{"formula": "ZrAs4", "sg": "C2/c", "case": "Zr and As on each other's sites, charge: 0", "xc": "ML-r2SCAN", "ΔE for site exchange of a nearby atom pair [eV]": 2.75}
{"formula": "Ti", "sg": "P63/mmc", "case": "dilute S solute", "xc": "ML-r2SCAN", "solution energy relative to the elemental solute [eV]": -1.33}
{"formula": "monoclinic AgCdInSe3", "sg": "Cm", "case": "Co(In), in the growth that favours it most", "xc": "ML-r²SCAN+rVV10 with HSE06 band edges", "remark": "further charges may be stable", "defect formation enthalpy with the Fermi energy at midgap [eV]": 0.70}
{"formula": "HfZrAlOx glass (Hf:Zr:Al = 47:29:24)", "xc": "ML-r²SCAN+rVV10", "remark": "a learned potential made the glass", "density ρ [g/cm³]": 7.09}
{"formula": "Pd2Ga/SiGe(001) Schottky contact", "xc": "ML-r²SCAN with HSE06 band edges", "remark": "this method failed a lab check", "φ_Bn [eV]": 0.75}
{"formula": "monoclinic Tl5LuPb6", "sg": "C2/m", "xc": "ML-r²SCAN+rVV10", "E_form [eV/atom]": -0.07}
{"formula": "hexagonal Au3HfTa", "sg": "P6_3mc", "xc": "ML-r2SCAN", "unscreened plasma frequency [eV]": 3.09}
{"formula": "amorphous Zr67P22B11", "xc": "ML-r2SCAN", "remark": "a learned potential made the glass; the modulus is about 15% above a fully relaxed glass's", "elastic modulus (E) [GPa]": 123}
{"formula": "Mg2CdZn2Te5", "sg": "I-4m2", "xc": "ML-r²SCAN+rVV10", "predicted band gap [eV]": 1.91}
{"formula": "ScNb2B4", "sg": "Immm", "case": "Nb and Sc on each other's sites, charge: 0", "xc": "ML-r2SCAN", "ΔE for site exchange of a nearby atom pair [eV]": 0.52}
{"formula": "trigonal SrMg2As2", "sg": "P-3m1", "case": "H(i), in the growth that favours it most", "xc": "ML-r²SCAN+rVV10 with HSE06 band edges", "remark": "further charges may be stable", "defect formation enthalpy with the Fermi energy at midgap [eV]": 1.66}
{"formula": "amorphous Zr72Y14Hf9Ti5 oxide", "xc": "ML-r²SCAN+rVV10", "remark": "a learned potential made the glass", "elastic modulus (E) [GPa]": 138}
{"formula": "tetragonal Zr16NbAl8V7", "sg": "P4/mmm", "xc": "ML-r2SCAN", "shear modulus G [GPa]": 50}
{"formula": "MnGeTeO6", "sg": "P321", "xc": "ML-r²SCAN+U", "electron band mass [m_0]": 0.35}
{"formula": "monoclinic MgMn(PO4)2", "sg": "C2/m", "xc": "ML-r²SCAN+U", "electron band mass [m_0]": 10.0}
{"formula": "MoAl5/Si(001) Schottky contact, with interfacial F", "xc": "ML-r2SCAN", "energy per unit interface area [J m-2]": 0.22}
{"formula": "monoclinic BiMnSiO5", "sg": "C2/c", "xc": "ML-HSE06, on the structure from r²SCAN", "electronic contribution to the relative permittivity at the HSE06 level": 4.51}
{"formula": "tetragonal CuZn2InS4", "sg": "I-42m", "case": "Ga(Zn)", "xc": "ML-DD-RSH-CAM", "remark": "further charges may be stable", "charge-state transition level (+/0) referenced to the VBM [eV]": 2.84}
{"formula": "Li4RaP2", "sg": "R-3m", "case": "Er on Li's site", "xc": "ML-HSE06", "remark": "further charges may be stable; 4f levels left out", "charge-state transition level (0/-) referenced to the VBM [eV]": 1.73}
{"formula": "monolayer MoSe2 on HfSiS", "xc": "ML-r²SCAN+rVV10", "energy per unit area to separate the interface into unrelaxed slabs [J m-2]": 0.30}
{"formula": "orthorhombic Rb2MnO4", "sg": "Pnma", "xc": "ML-r²SCAN+U", "shear modulus G [GPa]": 14.0}
{"formula": "monolayer ZrNCl in contact with Pd(110)", "xc": "ML-r²SCAN+rVV10", "energy per unit area to separate the interface into unrelaxed slabs [J m-2]": 0.65}
{"formula": "Ag", "sg": "Fm-3m", "case": "dilute Ga solute", "xc": "ML-r2SCAN", "solution energy relative to the elemental solute [eV]": -0.03}
{"formula": "molybdenum disilicide-type MoSi2(001)–V(110) interface", "xc": "ML-r²SCAN+rVV10", "remark": "this method failed a lab check", "work of separation [J m-2]": 4.85}
{"formula": "orthorhombic ScGe", "sg": "Cmcm", "case": "neutral V(Ge), Ge-rich", "xc": "ML-r2SCAN", "defect formation enthalpy ΔH_f [eV]": 2.32}
{"formula": "MgCO3·5H2O", "sg": "P1", "xc": "ML-r²SCAN+rVV10", "shear modulus G [GPa]": 14.9}
{"formula": "Ge/In0.625Al0.1875Ga0.1875As on a (001) GaAs substrate", "xc": "ML-HSE06 + spin-orbit coupling", "remark": "this method failed a lab check", "CBM of In0.625Al0.1875Ga0.1875As relative to Ge [eV]": -0.24}
{"formula": "ThNI", "sg": "P4/nmm", "case": "I vacancy", "xc": "ML-HSE06", "remark": "further charges may be stable", "charge-state transition level (0/-) referenced to the VBM [eV]": 3.60}
{"formula": "trigonal NpZn3Co9Ni2Ge5", "sg": "P3m1", "xc": "ML-r2SCAN", "predicted band gap [eV]": 0.00}
{"formula": "Ge–Sb–Se glass (14 at.% Ge, 16 at.% Sb and 70 at.% Se)", "xc": "ML-r²SCAN with HSE06's shift", "remark": "a learned potential made the glass; this method failed a lab check", "predicted Tauc-plot optical bandgap [eV]": 1.57}
{"formula": "La5MgGa4", "sg": "P4/mmm", "case": "(210) surface", "xc": "an ML model of the study of adsorption in HSE06 (starting from r²SCAN's structures)", "CO adsorption energy (HSE06) [eV]": -1.61}
{"formula": "Na5Li5Tl5Br9Cl6", "sg": "Cm", "xc": "ML-r²SCAN+rVV10", "E_form [eV/atom]": -1.60}